compound & space group & case & functional & remark & result \\
\hline
V3Cr2Ga26Sb27W2 & #164 & - & ML-r²SCAN & - & modulus of rigidity 37.2 GPa \\
NaBeN & #14 & vacant nitrogen site (VN) & ML-DD-RSH-CAM & further charges may be stable & (0/1-) acceptor level above the valence band 4.26 eV \\
TlCd6Se4F5 & I4/m & - & ML-r2SCAN+rVV10 & - & modulus of rigidity 16.1 GPa \\
amorphous Si–Te–Se–S (7 at.% Si, 18 at.% Te, 7 at.% Se and 68 at.% S) & - & - & ML-r2SCAN+rVV10 & a learned potential made the glass & Young's modulus 12.5 GPa \\
Hf2Mg3ZrTe9 & #129 & neutral vacant tellurium site (VTe), μ_Te at the Te-rich limit & ML-r2SCAN+rVV10 & - & defect formation energy 2.49 eV \\
Zn2MgIn3 & #69 & - & ML-r²SCAN & - & formation energy per atom 0.03 eV per atom \\
monolayer WSSe (S side down) on NiSi2(111) & - & - & ML-r2SCAN+rVV10 with HSE06 band edges & this method failed a lab check & electron barrier height 0.54 eV \\
Sr3CaPo4O12 & #12 & - & ML-r²SCAN & - & low-frequency dielectric constant 35.8 \\
Sr12MgAl3 & #123 & - & ML-r²SCAN & - & modulus of rigidity 12.1 GPa \\
LiSm2YTe5 & #15 & - & ML-r2SCAN+rVV10 & without LO-TO splitting & highest-frequency Γ mode without LO–TO splitting 242 cm^-1 \\
Zr3Sc9Ga12Ni6H8 & #174 & - & ML-r²SCAN & - & predicted band-gap energy 0.00 eV \\
NbN(100) contact to Bi2Se3 monolayer & - & - & ML-r2SCAN+rVV10 with HSE06 band edges & this method failed a lab check & electron barrier height -0.86 eV \\